These calculated values have been blurred a little, so none is exact

Task: estimate the approximate HSE06 result for a single S atom replacing O and one F atom in place of a host O atom on neighbouring sites in monoclinic HfO2 (remark: a level of F_O–S_O may be missing).
Answer: transition level above valence band (+1/-1) 5.2 eV